{"compound": "CaLa2ZrSe6", "space_group": "Pnnm, No. 58", "system": "at 300 kelvin", "method": "ML-r2SCAN", "isotopically pure lattice thermal conductivity [W/m·K]": 1.19}
{"compound": "CeSm3Te4Se2", "space_group": "Pc", "system": "at 300 K", "method": "ML-r2SCAN", "isotopically pure lattice thermal conductivity [W/m·K]": 1.48}
{"compound": "K4ZnP2", "space_group": "R-3m, No. 166", "system": "at 300 kelvin", "method": "ML-r²SCAN+rVV10", "isotopically pure lattice thermal conductivity [W/m·K]": 1.74}
{"compound": "NaBe2GaS4", "space_group": "I-42m, No. 121", "system": "temperature: 300", "method": "ML-r2SCAN", "mean κ_lat at room temperature with no phonon–isotope scattering (r2SCAN phonon BTE) [W/m·K]": 8.6}
{"compound": "MgBiO3", "space_group": "R-3, No. 148", "system": "at 300 kelvin", "method": "ML-r2SCAN", "isotopically pure lattice thermal conductivity [W/m·K]": 3.9}
{"compound": "GdAlO3", "space_group": "Pnma, No. 62", "system": "temperature: 300", "method": "ML-r2SCAN", "mean κ_lat at room temperature with no phonon–isotope scattering (r2SCAN phonon BTE) [W/m·K]": 10.3}
{"compound": "LiPbBO3", "space_group": "P-1", "method": "ML-r2SCAN", "mean κ_lat at room temperature with no phonon–isotope scattering (r2SCAN phonon BTE) [W/m·K]": 1.97}
{"compound": "K3SbO4", "space_group": "P2/c", "system": "at 300 K", "method": "ML-r2SCAN", "isotopically pure lattice thermal conductivity [W/m·K]": 1.60}
{"compound": "TlPF6", "space_group": "C2/c, No. 15", "system": "at 300 kelvin", "method": "ML-r²SCAN+rVV10", "isotopically pure lattice thermal conductivity [W/m·K]": 0.76}
{"compound": "LiSrPuO5", "space_group": "C2/c, No. 15", "method": "ML-r2SCAN", "mean κ_lat at room temperature with no phonon–isotope scattering (r2SCAN phonon BTE) [W/m·K]": 2.60}
{"compound": "Ba24TiMo7O48", "space_group": "P1", "system": "temperature: 300", "method": "ML-r2SCAN", "mean κ_lat at room temperature with no phonon–isotope scattering (r2SCAN phonon BTE) [W/m·K]": 0.86}
{"compound": "BaPr2ZnS5", "space_group": "I4/mcm", "system": "at 300 K", "method": "ML-r2SCAN", "isotopically pure lattice thermal conductivity [W/m·K]": 1.38}
{"compound": "CoTiTeO6", "space_group": "P-31c", "system": "at 300 K", "method": "ML-r²SCAN+U", "isotopically pure lattice thermal conductivity [W/m·K]": 6.5}
{"compound": "SrCa2PbSe4", "space_group": "Pbam, No. 55", "method": "ML-r²SCAN+rVV10", "mean κ_lat at room temperature with no phonon–isotope scattering (r2SCAN phonon BTE) [W/m·K]": 2.38}
{"compound": "CdO2", "space_group": "Pa-3, No. 205", "system": "at 300 kelvin", "method": "ML-r2SCAN", "isotopically pure lattice thermal conductivity [W/m·K]": 9.9}
{"compound": "LaAl3Ag4Te7O", "space_group": "C2, No. 5", "system": "at 300 kelvin", "method": "ML-r²SCAN+rVV10", "isotopically pure lattice thermal conductivity [W/m·K]": 0.48}